Machine-learning estimates, not calculations

| compound | method | remark | interfacial work of separation [J m-2] |
|---|---|---|---|
| Pbam Ru5Si3(100)/C2/m As2Te3(100) junction | estimated r²SCAN+rVV10 | this method failed a lab check: work of separation | 2.8 |
| P6/mmm ScB2(10-11)/Pm-3m VTc(100) junction | estimated r²SCAN+rVV10 | - | 4.6 |
| Pm-3m TbHg(111)/P63/mmc Ti2GaN(0001) junction | estimated r²SCAN+rVV10 | - | 3.1 |
| Fm-3m Al(110)/R-3m KHoS2(10-14) junction | estimated r²SCAN+rVV10 | this method failed a lab check: work of separation | 0.9 |
| R-3m CsICl2(10-11)/P63mc CdS(10-10) junction | estimated r²SCAN+rVV10 | - | 0.5 |
| Pm-3m ThRh3(111)/R-3m Bi2Te2Se(0001) junction | estimated r²SCAN+rVV10 | this method failed a lab check: work of separation | 1.6 |
| Fm-3m TiN(100) on Fm-3m CaO(100) | estimated r²SCAN+rVV10 | this method failed a lab check: work of separation | 0.7 |
| Fm-3m Pd(110)/R-3m CuGaO2(01-12) junction | estimated r²SCAN+rVV10 | this method failed a lab check: work of separation | 1.6 |
| F-43m NiMnSb(110)/P42/mnm GeO2(110) junction | estimated r²SCAN+rVV10 | this method failed a lab check: work of separation | 1.2 |
| B-terminated aluminium diboride-structured ScB2(0001)/Al3Sc(111) interface | estimated r²SCAN+rVV10 | this method has passed no lab check, and failed one on pairs that react | 4.1 |
| anti-CdI2-structured Nb2C(0001)/Au(001) interface | estimated r²SCAN+rVV10 | this method has passed no lab check, and failed one on pairs that react | 4.2 |
| Im-3m Mo(110)/P63mc BeO(10-10) junction | estimated r²SCAN+rVV10 | this method failed a lab check: work of separation | 1.3 |
| P6/mmm LaCu2(10-11)/P4/mmm Sr2Nb5O9(001) junction | estimated r²SCAN+rVV10 | - | 1.6 |
| R-3c AlF3(11-20)/Pmc21 ScAlN2(110) [wurtzite (10-10)] junction | estimated r²SCAN+rVV10 | - | 2.3 |
| Fm-3m LiBr(100)/P63/mmc LaSeF(10-10) junction | estimated r²SCAN+rVV10 | - | 0.4 |
| Pm-3m YAg(110) on Fd-3m LuIr2(110) | estimated r²SCAN+rVV10 | - | 3.7 |